ML estimates for real and hypothetical materials

formula, symmetry, case, functional, remark, result
tetragonal Sc2TiPd9, "P4/mmm, tetragonal", -, ML-r²SCAN, -, shear modulus G 73 GPa
monoclinic CaMg2Ga2N4, "Cm, monoclinic", -, ML-r2SCANh, without LO-TO splitting, ω_max(Γ) 730 1/cm
"a-Si-Y-Al-O-N (cation ratio Si:Y:Al = 49:36:15, N/(N+O) = 0.34)", -, -, ML-r²SCAN, a learned potential made the glass, formation energy -2.60 eV/atom
Zr(0001) in contact with Mo2N(001), -, -, ML-r2SCAN+rVV10, this method failed a lab check, work of separation W_sep 4.23 J m⁻²
hexagonal Sr5La4Co2Sn2, "P63/mmc, hexagonal", -, ML-r²SCAN, -, bulk resistivity at room temperature 166 μΩ cm
orthorhombic nickel(II) sulfate, "Pmn21, orthorhombic", -, ML-r²SCAN, -, hole eff. mass 5.3 mₑ
(010)-oriented orthorhombic Cd3Cu3Ga8 surface, "Immm, orthorhombic", -, ML-r²SCAN, -, WF 4.31 eV
(1-10)-oriented triclinic NaMoReO7 surface, "P-1, triclinic", -, ML-r2SCAN+U+rVV10, -, IP 8.08 eV
(10-11)-oriented hexagonal Sc3ZnN2 surface, "P63/mmc, hexagonal", -, ML-r²SCAN, -, γ_surf 1.43 J m⁻²
A-type samaria, -, "vacant Sm site, in the growth regime where the defect forms most readily", ML-r2SCAN with HSE06 band edges, further charges may be stable, formation energy for EF in the middle of the band gap 0.86 eV
triclinic C14H24N6Rb2, "P-1, triclinic", -, ML-r2SCAN+rVV10, -, hole eff. mass 6.6 mₑ
amorphous Mg53Ga27Al20 oxide, -, -, ML-r²SCAN, a learned potential made the glass, estimated bandgap with tail states 3.36 eV
K2CaF4, I4/mmm, (101) surface, ML-r2SCAN+rVV10, -, γ_surf 0.46 J m⁻²
(104)-oriented α-PdSn2 surface, -, -, ML-r²SCAN, -, γ_surf 0.63 J m⁻²
orthorhombic potassium aluminate, -, -, ML-HSE06, -, estimated bandgap energy 5.80 eV
TiB2(0001)/Sb2Te3(0001), -, -, ML-r2SCAN+rVV10, this method failed a lab check, work of separation W_sep 2.48 J m⁻²
(211)-oriented cubic MoAl12 surface, "Im-3, cubic", -, ML-r²SCAN, -, WF 4.18 eV
monoclinic GaAl7N8, "Cm, monoclinic", Al self-interstitial, ML-HSE06, further charges may be stable, (+/0) thermodynamic transition level above the valence band edge 4.54 eV
La4Ag3O4S4, I-42m, -, ML-r²SCAN, -, ħω_p 1.45 eV
monoclinic NaNi2CoO4, "P2/m, monoclinic", "Co vacancy diffusion, ion charge: 2, path: the easiest", ML-r2SCAN+U on a learned potential's paths, -, migration energy barrier 2.23 eV
Pb(001) in contact with B2O3(01−11), -, -, ML-r2SCAN+rVV10 with HSE06 band edges, -, electron Schottky barrier 2.64 eV
triclinic MgBi2(AsO4)2F2, "P-1, triclinic", -, ML-r2SCAN+U, -, B0 67 GPa
MgAu6Ga5, P2/m, -, ML-r²SCAN, -, ħω_p 7.10 eV
amorphous silicon strontium oxide (Sr/(Si+Sr) = 0.17), -, -, ML-r2SCAN+rVV10, a learned potential made the glass, volumetric mass density 2.68 g/cm³